Estimates, from a fitted model

# ML-estimated modulus of elasticity [GPa]; ML-estimated Hill shear modulus [GPa]
Zr0.9Y0.1O1.926 | 210 83
Zr₀.₉₇Sc₀.₀₃V₂ | 63 24.3
Hf0.52Zr0.48B2 | 536 245
LiCu₂H₃S₂O₁₀ | 73 28.1
MnV₂ | 200 76
Ho₂MgSi₂ [P4/mbm] | 150 65
SrFeSi | 74 30.2
Nb₂B₀.₂₄AsC₀.₇₆ | 300 116
Fe₀.₉₅₃₅Tl₀.₀₂₉₅Ni₂.₀₀₇Mn₀.₀₀₉ | 200 76
Sr₂Sc₂P₄O₁₁ | 80 31.9
HfZrTaTiCrC5 | 430 180
NaScSi | 73 29.7
Ti₃Nb₃SiB₃N₅ | 430 174
GdInRh6W2O18 | 190 74
Ti0.21W0.79C | 562 245
TaCrIr | 300 113
Zr2ZnC | 190 75
Ni₀.₀₄Co₁.₇₆Sn | 170 66
Sn₀.₉₅Hf₀.₀₅O₂ | 260 101
Hf0.68Nb0.32B2 | 558 247
GeB | 230 98
LaMo₄Sb₁₂ | 130 54
Zr₀.₉Ni₂Sn₂.₁ | 140 52
Ti₀.₆₆Al₀.₃₄N | 450 187